Sr3Mn2HfO9 in P-3m1, at 300 K by ML-r2SCAN+U → heat capacity weighted anharmonic linewidth percent of frequency 2.06
B1 Mn2 O6 Zn1 in P1, for T = 300 K by ML-r2SCAN+U → heat capacity weighted anharmonic linewidth percent of frequency 1.68
As7 Ba2 C1 Cl8 Tc1 in P21/m, for T = 300 K by ML-r2SCAN+rVV10 → heat capacity weighted anharmonic linewidth percent of frequency 3.47
Cs2Cd3Mo2F20 in P1, at 300 K by ML-r2SCAN → heat capacity weighted anharmonic linewidth percent of frequency 7.80